Within ML-r2SCAN with hybrid band edges, the 1L MoTe2–a-B0.5Ti0.5O1.07N0.46 interface (remark: a learned potential made the glass; this method failed a lab check) is found to have a conduction band offset (insulator relative to the semiconductor) of 0.33 eV.

amorphous GeMgO3 on 4H-SiC was studied in ML-r2SCAN with hybrid band edges (remark: a learned potential made the glass; this method failed a lab check), where its conduction band offset (insulator relative to the semiconductor) equals 0.06 eV.

the Ge–a-Er0.5Si0.5O1.27N0.32 interface was studied in ML-r2SCAN with hybrid band edges (remark: a learned potential made the glass; this method failed a lab check; 4f levels left out), where its conduction band offset (insulator relative to the semiconductor) equals 3.02 eV.

Within ML-r2SCAN with hybrid band edges, the 1L MoS2–a-CaSiO3 interface (remark: a learned potential made the glass; this method failed a lab check) is found to have a conduction band offset (insulator relative to the semiconductor) of 3.32 eV.

the GaN–a-Zr0.5Sn0.5O1.71N0.19 interface was studied in ML-r2SCAN with hybrid band edges (remark: a learned potential made the glass; this method failed a lab check), where its conduction band offset (insulator relative to the semiconductor) equals -0.01 eV.

the GaN–a-Al0.7Er0.3O1.5 interface was studied in ML-r2SCAN with hybrid band edges (remark: a learned potential made the glass; this method failed a lab check; 4f levels left out), where its conduction band offset (insulator relative to the semiconductor) equals 2.17 eV.

the Ge–a-Ho0.9Hf0.1O1.55 interface was studied in ML-r2SCAN with hybrid band edges (remark: a learned potential made the glass; this method failed a lab check; 4f levels left out), where its conduction band offset (insulator relative to the semiconductor) equals 2.53 eV.

Within ML-r2SCAN with hybrid band edges, amorphous Sc0.6La0.4O1.5 on GaP (remark: a learned potential made the glass; this method failed a lab check) is found to have a conduction band offset (insulator relative to the semiconductor) of 1.39 eV.